Machine-learning estimates, not calculations

ML-HSE06 gives the Li-on-Al substitution and the Cl_i defect on neighbouring sites in 2H-AlN a reaction energy gain for Li_Al(-1) + Cl_i(+1) → Li_Al–Cl_i(0) of 2.13 eV. estimated HSE06 predicts that C on Zn's site next to In on Zn's site in wurtzite ZnO has a binding energy (positive if they attract) (Fermi level at the conduction band's bottom) of 0.49 eV. ML-HSE06 gives one S atom in place of a host O atom directly beside F occupying one O site in bixbyite In2O3 a pair binding energy (F_O(+1) + S_O(+4) → F_O–S_O(+5)) of -1.01 eV. ML-HSE06 gives Al on Ga's site next to interstitial N in β-Ga2O3 a binding energy (positive if they attract) (between neutral defects) of 0.06 eV. ML-HSE06 predicts that one Cl atom in place of a host C atom as a nearest neighbour of Na at an interstitial site in 4H-SiC has a binding energy with the Fermi level at mid-gap of -0.72 eV. estimated HSE06 predicts that Br on O's site next to N on O's site in hexagonal La2O3 in P-3m1 has a binding energy at E_F = mid-gap of 0.31 eV. ML-predicted HSE06 gives Ti on Si's site next to Zn on Si's site in orthorhombic Si2N2O a neutral-state association energy of 0.52 eV. ML-HSE06 predicts that the P_N substitutional defect and Cu at a site normally held by Ga side by side in wurtzite GaN has a binding energy evaluated at the valence band's top of 2.59 eV. surrogate HSE06 gives the F_O-Na_i complex in monoclinic HfO2 an association energy for F_O(-1) + Na_i(-1) → F_O–Na_i(-2) of 0.63 eV. estimated HSE06 gives a complex of substitutional Zn on the Ga sublattice and an extra, interstitial Cu atom in zinc-blende GaP a binding energy in the neutral charge state of 2.71 eV. surrogate HSE06 gives the nearest-neighbour pair of Li substituting for Mg and the As_Mg substitutional defect in MgO in Fm-3m an energy released by the reaction As_Mg(+1) + Li_Mg(-1) → As_Mg–Li_Mg(0) of 0.64 eV. ML-predicted HSE06 gives a nearest-neighbor pair of a Zn_Ti substitution and a K_Sr substitution in tetragonal SrTiO3 an association energy for K_Sr(-1) + Zn_Ti(0) → K_Sr–Zn_Ti(-1) of 0.08 eV.